A machine-learned model estimated all of the following values to approximate the stated functional; they are not calculations or measurements. Some random noise has been added.

For the NTeV complex in germanium, the vacancy-dopant cluster binding energy (amount by which the neutral cluster lies below all its isolated neutral parts) expected from ML-HSE06 is 4.0 eV.
If ML-HSE06 is used for LaAlO3 (R-3c) with an extra Cr atom between lattice sites sitting right next to the vanadium interstitial, the resulting neutral complex binding energy is 2.6 eV.
For a system consisting of the Pd interstitial at the junction of ErAu and SiGe(110) (remark: an idealized interface), the ML-r2SCAN bulk-to-interface transfer energy (dopant energy at the best interface site minus that in the semiconductor) is -2.3 eV.
The ML-r2SCAN value of the segregation energy (negative when the best interface site is more stable than a site inside the semiconductor) for interstitial Au at the interface between PtAl2 and Si(110) (remark: an idealized interface) is -1.9 eV.
As for an interface holding 3.5e14 atoms/cm² of F between Cd(0001) and rock salt-type CaO(110) (remark: not checked against measurements), the relaxed work of adhesion with ML-r2SCAN comes out at about 1.9 J/m2.
The entry for one W atom in an interstitial position in the first coordination shell of substitutional Sc on the Ge site in SiGe, ordered as zinc blende (the real alloy is random) records the ML-HSE06 pair stabilization energy (energy saved by combining two neutral defects into a neutral complex) as 1.98 eV.
Next is Cr(110) bonded to B-ended ScB2(11-21) (aluminium diboride structure) with 9.5e14 atoms/cm² of Cr in between (remark: this method has passed no lab check, and failed one on pairs that react), where ML-r2SCAN+rVV10 puts the relaxed work of separation at 4.1 J/m².
What does ML-HSE06 give for the binding energy (cost of moving the two defects far apart, all species neutral) of the product of interstitial Zn falling into the Te vacancy in CdTe? 1.5 eV.
Based on ML-r2SCAN, the interfacial segregation energy (energy at the preferred interface site, taking the semiconductor interior as zero) for an interstitial Pd atom at an interface site in the ErAu/SiGe(110) stack (remark: an idealized interface) is estimated at about -2.6 eV.
For the Cr(110)-on-HfO2(-111) (baddeleyite structure) interface carrying Cl impurities at 9.2e14 cm⁻² (remark: not checked against measurements), the relaxed work of adhesion at the ML-r2SCAN level of theory is 0.2 J/m2.
Modelling Nb occupying one Ge site with one Cr atom in an interstitial position as its nearest neighbour in SiGe with ML-HSE06, one finds that the pair binding energy (energy of the isolated neutral defects minus that of the neutral pair) is about 2.0 eV.
For a system consisting of the RuAl(110)-on-ScB2(10-11) (aluminium diboride structure) interface carrying O at a coverage of 0.43 ML (remark: not checked against measurements), the ML-r2SCAN film-substrate work of separation (including relaxation, with the impurity remaining on the surface where it is more stable) is 0.9 J/m2.
ML-HSE06 | silicon containing the Cu interstitial attached to a vacancy decorated with one Mg on adjacent substitutional sites (remark: all defects neutral) | binding energy of the added interstitial | about 2.7 eV
Based on ML-HSE06, the neutral-state binding energy for a complex of H at a site normally held by P and Na at an interstitial site at nearest-neighbour separation in GaP (F-43m) is estimated at 2.21 eV.
Method: ML-r2SCAN; property: segregation energy (negative when the best interface site is more stable than a site inside the semiconductor); structure: the C-on-Si substitution at the buried interface of VIr-covered SiGe(001) (remark: an idealized interface); value: 0.7 eV.
In the ML-r2SCAN description of Os(0001) in contact with Nb2O5(110) (B-type pentoxide structure) across an interface containing 1.2e15 P atoms per square centimetre (remark: not checked against measurements), the work of separation (relaxed separated slabs minus the joined interface, per unit area, with the impurity on its preferred side) is 0.5 J/m².
Applied to substitutional Te on the Si site where amorphous TiO2 meets Si(001) (remark: an idealized interface; a learned potential made the glass), ML-r2SCAN gives the segregation energy (final minus initial energy as the dopant leaves the semiconductor interior for the best interface site) as -0.9 eV.
Our ML-HSE06 estimate of the pairing energy (isolated neutral defects minus neutral pair, positive if bound) for N on the Se sublattice and Bi substituting for Se on neighbouring sites in monolayer WSe2 is about 0.9 eV.
